Estimates for ideal, clean interfaces

MoSi2(001)/HoTl(111) by ML-predicted r²SCAN+rVV10 => W_sep 2.65 J/m²
Cd(0001)/HfSi2(010) by ML-predicted r²SCAN+rVV10 => W_sep 2.06 J/m²
ThTe(111)/Co2AlSi2(01-11) by ML-predicted r²SCAN+rVV10 => W_sep 2.29 J/m²
Pm-3n W(110) on F-43m LiZnN(110) by ML-predicted r²SCAN+rVV10 (remark: this method failed a lab check: work of separation) => W_sep 3.61 J/m²
PrMg(110)/Ni2Ge(100) by ML-predicted r²SCAN+rVV10 => W_sep 2.72 J/m²
NiSb(10-11)/InGaAs2(100) [zincblende (110)] by ML-predicted r²SCAN+rVV10 (remark: this method failed a lab check: work of separation) => W_sep 1.39 J/m²
Th(110)/Mo3B2(201) by ML-predicted r²SCAN+rVV10 => W_sep 3.32 J/m²
AuSn4(001)/Ag2SO4(111) by ML-predicted r²SCAN+rVV10 (remark: this method failed a lab check: work of separation) => W_sep 0.82 J/m²